Q: What does ML-r2SCAN+U give for Rb₃Li₉Co₄Ni₈O₂₄ in P2₁/c, no. 14?
A: The energy offset ΔE to the next same-spin valence band is 0.005 eV.

Q: What does ML-r2SCAN+U give for TlBa2PuO6 in C2/m?
A: The energy offset ΔE to the next same-spin valence band is 0.238 eV.

Q: What does ML-r2SCAN+U give for FeSb₃O₆ in Cmc2₁, no. 36?
A: The energy offset ΔE to the next same-spin valence band is 0.009 eV.

Task: estimate the ML-r²SCAN result for Cs₂VF₅ in P4/mmm, no. 123.
Answer: energy offset ΔE to the next same-spin valence band 0.061 eV

Task: estimate the ML-r2SCAN+rVV10 result for Zn₂EuCl₆ in C2/m, no. 12.
Answer: energy offset ΔE to the next same-spin valence band 0.009 eV

Task: estimate the ML-r2SCAN+U result for CsUBr₆ in C2, no. 5.
Answer: energy offset ΔE to the next same-spin valence band 0.142 eV

Task: estimate the ML-r2SCAN+U result for Fe₂CrF₆ in P4₂/mnm, no. 136.
Answer: energy offset ΔE to the next same-spin valence band 0.007 eV

Task: estimate the ML-r2SCAN+rVV10 result for NaLiReBr₆ in P3̄1c, no. 163.
Answer: energy offset ΔE to the next same-spin valence band 0.003 eV